Machine-learning estimates, not calculations

zinc monoselenide, Ni–Li defect pair (Niᵢ–Li_Zn) / ML-estimated DFT-HSE06 (remark: shallow levels aren't counted) / transition level below conduction band (+1/0): 1.53 eV
diamond cubic Si (Fd-3m), interstitial Li next to interstitial Na / estimated DFT-HSE06 (remark: shallow levels aren't counted) / transition level above valence band (+2/0): 0.98 eV
β-Ga2O3 (C2/m), Ca on Ga's site next to interstitial Cr / ML-DFT-HSE06 (remark: shallow levels aren't counted) / transition level above valence band (+3/+2): 0.22 eV
monoclinic hafnium dioxide, Li–B defect pair (Liᵢ–B_Hf) / ML-estimated DFT-HSE06 (remark: shallow levels aren't counted) / transition level above valence band (0/-1): 4.83 eV